Estimated by a model fitted to DFT

formula, symmetry, system, functional, remark, result
c-Si, -, interstitial vanadium atom complexed with a native silicon interstitial, ML-predicted HSE06, -, binding energy (positive = bound) for Si_i[0] + vanadium_i[0] → (Si_i–vanadium_i)[0] 2.46 eV
wurtzite GaN, P63mc, Ge-on-Ga substitution and interstitial Be on neighbouring sites, surrogate HSE06, -, binding energy (positive if they attract) (Ge_Ga(+1) + Be_i(+2) → Ge_Ga–Be_i(+3)) -1.04 eV
baddeleyite-type HfO2, -, one Cu atom in an interstitial position adjacent to one W atom in place of a host Hf atom, estimated HSE06, shallow levels aren't counted, E_C − ε(+2/+1) 2.45 eV
germanium, -, "substitutional Co on the Ge sublattice diffusing with a Ge vacancy, q = +1", surrogate r2SCAN, -, migration barrier 0.96 eV
α-quartz SiO2, P3221, C_O-Sr_Si complex, ML-estimated HSE06, -, binding energy associated with C_O(0) + Sr_Si(0) → C_O–Sr_Si(0) 4.94 eV
diamond, -, Ge-on-C substitution in the first coordination shell of one Li atom in an interstitial position, ML-HSE06, shallow levels aren't counted, transition level above valence band (0/-1) 4.25 eV
wurtzite BeO, -, nearest-neighbour configuration of a vacancy on the Be sublattice and Re substituting for Be, estimated HSE06, shallow levels aren't counted, ε(-1/-2) referenced to the valence band edge 7.43 eV
β-Si3N4, -, 1NN complex of a single N vacancy with the Ga_Si substitutional defect, estimated HSE06, -, binding energy with the Fermi level at the valence band's top 2.07 eV
C-type Sc2O3, -, Cu_i defect with substitutional Ga on the O site as its nearest neighbour, surrogate HSE06, shallow levels aren't counted, ε(-2/-4) referenced to the valence band edge 5.65 eV
ZrO2, P42/nmc, "-6 state of vacancy-mediated Ca_Zr (V_Zr partner), tetragonal", ML-predicted r2SCAN, -, migration barrier 2.94 eV
bcc Nb, -, In_Nb–V_Nb pair, ML-predicted r2SCAN, -, energy barrier for diffusion (excluding formation) 1.02 eV
rock-salt MgO, -, interstitial H beside Ag on the Mg site, ML-HSE06, -, energy gain upon Ag_Mg(0) + H_i(+1) → Ag_Mg–H_i(+1) 0.4 eV
θ-Al2O3, -, interstitial H next to interstitial Na, surrogate HSE06, -, association energy for H_i(+1) + Na_i(+1) → H_i–Na_i(+2) -0.39 eV
3C-SiC, -, C_Si substitution next to a La_C substitution, ML-estimated HSE06, -, E_B (neutral) 2.67 eV
CuAu-type InGaAs2, -, "Mg_In-Cr_i pair, an ordered alloy", ML-estimated HSE06, shallow levels aren't counted, energy of the +1/0 transition above the valence band top 0.46 eV
zinc-blende ZnSe, F-43m, Fe_i defect and substitutional Mg on the Zn site on neighbouring sites, estimated HSE06, shallow levels aren't counted, E(+2/+1) − E_VBM 0.47 eV